An arsenic-on-bromine substitution in orthorhombic Bi1 Br1 O2 Sr1 (Cmcm, orthorhombic) was studied in ML-DFT-HSE06 (remark: further charges may be stable), where its transition level ε(0/-) measured from the VBM equals 2.17 eV.
Within ML-DFT-HSE06, N_O in Y7LaO12 (C2/c, monoclinic) (remark: further charges may be stable) is found to have a transition level ε(0/-) measured from the VBM of 2.33 eV.
Ag on Zn's site in AgZnVO4 (Pnma) was studied in ML-r²SCAN with HSE06 band edges (remark: further charges may be stable), where its transition level ε(0/-) measured from the VBM equals 1.26 eV.
Within ML-DD-RSH-CAM, Hf on Ta's site in GaTaO4 (P2/c) (remark: further charges may be stable) is found to have a transition level ε(0/-) measured from the VBM of 1.79 eV.